Estimates from a network trained on simulations (not first-principles results):

amorphous Al50Si50 oxynitride with 11% N / ML-DFT-r2SCAN (remark: a learned potential made the glass) / estimated electronic gap counting tail states 3.82 eV
non-crystalline Te-Ge-Sb (38 at.% Ge and 15 at.% Sb, balance Te) / ML-DFT-HSE06 (remark: a learned potential made the glass) / estimated bandgap energy with band tails omitted 1.19 eV
non-crystalline Si32.2Ti1.4La1O58.9N6.5 / ML-DFT-r2SCAN (remark: a learned potential made the glass) / estimated electronic gap counting tail states 2.86 eV
amorphous Sb95Y5 oxide / ML-DFT-r2SCAN (remark: a learned potential made the glass) / estimated electronic gap counting tail states 2.38 eV
non-crystalline Se-Si-Ge-S (30 at.% Si, 23 at.% Ge and 14 at.% S, balance Se) / ML-DFT-HSE06 (remark: a learned potential made the glass) / estimated bandgap energy with band tails omitted 2.10 eV
non-crystalline Te-Ge-Sb (28 at.% Ge and 10 at.% Sb, balance Te) / ML-DFT-HSE06 (remark: a learned potential made the glass) / estimated bandgap energy with band tails omitted 1.19 eV
amorphous Y50Si42Ta8 oxide / ML-DFT-HSE06 (remark: a learned potential made the glass) / estimated electronic gap counting tail states 5.46 eV
non-crystalline Y24.2Si13.6Sc3.3O40.1N18.9 / ML-DFT-HSE06 (remark: a learned potential made the glass) / estimated electronic gap counting tail states 4.04 eV
non-crystalline Se-Si (21 at.% Si, balance Se) / ML-DFT-HSE06 (remark: a learned potential made the glass) / estimated bandgap energy with band tails omitted 2.61 eV
non-crystalline Se-Ga-As (19 at.% Ga and 9 at.% As, balance Se) / ML-DFT-HSE06 (remark: a learned potential made the glass) / estimated bandgap energy with band tails omitted 1.90 eV
non-crystalline Si20.3La18.3Al2O35.6N23.7 / ML-DFT-HSE06 (remark: a learned potential made the glass) / estimated electronic gap counting tail states 4.03 eV
amorphous Ge20As12Se40Te28 / ML-r2SCAN+D3 (remark: a learned potential made the glass) / estimated bandgap energy with band tails omitted 1.33 eV